Surrogate-model predictions

compound; symmetry; case; method; result
MgO; -; interstitial N atom carrying total charge -3, rock-salt; surrogate HSE06; migration barrier 2.09 eV
SiC; F-43m; vanadium migration by the vacancy mechanism, 3C, on C's site, paired with a vacancy of C, charge 0; estimated hybrid DFT (HSE06); migration barrier 5.07 eV
zinc-blende CdTe; -; Sc_Cd with a neighbouring V_Cd in charge state -1; ML-estimated HSE06; hopping barrier for long-range diffusion 1.26 eV
BAs; -; Cr interstitial in the 0 charge state, zinc-blende; estimated r2SCAN; diffusion barrier 2.48 eV
LaAlO3; -; Pt_i in the +2 charge state, rhombohedral; surrogate r2SCAN; activation energy for migration 2.37 eV
fluorite CaF2; -; Sn interstitial, q = +4; ML-HSE06; migration barrier 2.63 eV
C; -; diffusing Zn interstitials in the +1 charge state, diamond-cubic; ML-predicted HSE06; activation energy for migration 0.92 eV
zinc-blende InP; -; +2 state of the Ni interstitial; ML-r2SCAN; long-range migration barrier 0.99 eV